Fe4TaC4 in I4/m
functional: ML-r2SCAN meta-GGA
elastic constant C66: 119.4 GPa

monoclinic GeS2(001) grown on rhombohedral SrCN2(11-20)
functional: ML-r2SCAN+rVV10
smallest cross-interface atomic separation: 2.66 angstrom

B6H16Ag2Br4N2 in P2_1/c
functional: ML-r2SCAN meta-GGA
band gap E_g neglecting spin-orbit coupling (r2SCAN): 3.80 eV

Ta4NiW5C5 in P4/mbm
functional: ML-r2SCAN meta-GGA
density of states at the Fermi level: 0.357 per eV per atom